The numbers that follow are not calculations or measurements: all are machine-learned estimates of what the specified method would give. Some random noise has been added.

Within the surrogate HSE06 approximation, the defect-pair binding energy for Li at an interstitial site next to Li at an interstitial site in SiGe (F-43m) (remark: all defects neutral) takes the value about 0.47 eV.
For F at an interstitial site as a nearest neighbour of Nb occupying one Si site in SiGe, ordered as zinc blende (the real alloy is random), we find the surrogate HSE06 binding energy (drop in energy from two distant neutral defects to one neutral pair) to be about 2.3 eV.
In this work, the pair binding strength (energy by which the neutral pair lies below its separate neutral constituents) for the first-neighbour pair formed by B on the Si sublattice and the Ag_Si substitutional defect in SiGe at the surrogate HSE06 level is about 0.4 eV.
Using surrogate HSE06, we find that the pair stabilization energy (energy saved by combining two neutral defects into a neutral complex) for Ag at a site normally held by Ge and an extra S atom between lattice sites in adjacent positions in the SiGe, ordered as zinc blende (the real alloy is random) lattice is 1.6 eV.
The surrogate HSE06 data give the overall cluster binding energy (all species neutral, positive when more stable than the fully separated parts) for a dopant-vacancy complex of composition SbSV in silicon as 4.7 eV.
The surrogate HSE06 data give the interstitial trapping energy for an extra Al atom between lattice sites trapped by a vacancy decorated with one Sn on adjacent substitutional sites in silicon (remark: all defects neutral) as 4.6 eV.
The short answer is that the surrogate HSE06 total binding energy (fully separated minus clustered, neutral charge states throughout) for a vacancy decorated with three Bi and one Be on adjacent substitutional sites in Ge (Fd-3m) is 5.4 eV.
In the surrogate HSE06 description of Ge containing Sb on a host lattice site and a single Hf interstitial as nearest neighbours, the pair binding strength (energy by which the neutral pair lies below its separate neutral constituents) is 0.2 eV.
For the nearest-neighbour configuration of a substitutional Y atom and a single Mn interstitial in germanium, we find the surrogate HSE06 pair stabilization energy (energy saved by combining two neutral defects into a neutral complex) to be 2.1 eV.
The surrogate HSE06 prediction for the pair stabilization energy (energy saved by combining two neutral defects into a neutral complex) of the O_Si substitutional defect adjacent to one Sc atom in an interstitial position in SiGe (F-43m) is 2.9 eV.
Result for a single Pd atom replacing Si and substitutional C on the Ge site in adjacent positions in the SiGe, ordered as zinc blende (the real alloy is random) lattice, surrogate HSE06 level, pair binding energy (energy of the isolated neutral defects minus that of the neutral pair): 0.9 eV.
The surrogate HSE06 functional places the neutral-state binding energy for silicon with interstitial Ag sitting right next to Ge substituting for Si at 0.0 eV.
Density functional theory with surrogate HSE06 puts the binding energy (separated minus paired, all defects neutral) for the Y-on-Ge substitution immediately neighbouring an extra Zr atom between lattice sites in SiGe at 2.1 eV.
